Calculated results with some random noise added

With approximate HSE06, we obtain for an extra Li atom between lattice sites directly beside one Al atom in place of a host Hf atom in monoclinic HfO2 (P21/c) (remark: some electrons of Al_Hf–Li_i(-1) may be the host's own) a binding energy of the pair in charge state -1 of 1.4 eV.